Estimated by a model fitted to DFT

[ML-r²SCAN+rVV10] Co(111) (Fm-3m) on top of TbMg(110) (Pm-3m): work of separation = 3.08 J/m²
[ML-r²SCAN+rVV10] TiAlN2(001) (P4/mmm) [rock salt (100)] on top of SrZn2P2(0001) (P-3m1) (remark: this method failed a lab check: work of separation): work of separation = 1.26 J/m²
[ML-r²SCAN+rVV10] Cu2WS4(001) (I-42m) on top of SiS2(010) (Ibam): work of separation = 0.25 J/m²
[ML-r²SCAN+rVV10] TiRu(110) (Pm-3m) on top of Ca2Ge(100) (Pnma) (remark: this method failed a lab check: work of separation): work of separation = 1.76 J/m²